These calculated values have been blurred a little, so none is exact

Crystal, Space group, System, Functional, Association energy for (Ge_La-O_i) (q = +1) from Ge_La (q = +1) + O_i (q = 0) (energy released on pairing) [eV]
hexagonal lanthana, P-3m1, pair made of the O self-interstitial and substitutional Ge on the La site, approximate HSE, 0.14